At the ML-r2SCAN with HSE06 band edges level, Cl on S's site in NaErS2 (space group R-3m) (in the growth that favours it most) (remark: further charges may be stable) shows an E<sub>form</sub> at the VBM (q = 0) of 0.99 eV. According to ML-r2SCAN+rVV10 with HSE06 band edges, interstitial H in In3Ge2Sb3Se11 (space group P1) (in the growth that favours it most) (remark: further charges may be stable) has an E<sub>form</sub> at the VBM (q = 0) of 1.50 eV. According to ML-r2SCAN with HSE06 band edges, phosphorus-site silicon (SiP) in Cd<sub>2</sub>GeP<sub>4</sub> (space group Pnma, #62) (in the growth that favours it most) (remark: further charges may be stable) has an E<sub>form</sub> at the VBM (q = 0) of 1.55 eV. According to ML-r2SCAN with HSE06 band edges, oxygen-site fluorine (FO) in CaFe2O4-type strontium yttrium oxide (in the growth that favours it most) (remark: further charges may be stable) has an E<sub>form</sub> at the VBM (q = 0) of 1.44 eV.